ML estimates for materials that may not exist

With ML-r²SCAN, we obtain for a dilute Ga solute in tetragonal Sn (tin) [I4_1/amd, no. 141] an enthalpy of solution from the pure element of 0.26 eV.
Calculations on a stack with a mixed oxide of scandium (75%) and strontium (25%) between amorphous SiO2 and amorphous HfO2 with ML-r²SCAN (remark: a learned potential made the glass; this method failed a lab check; the HfO2 is largely crystalline) yield a Vth shift of -0.453 V.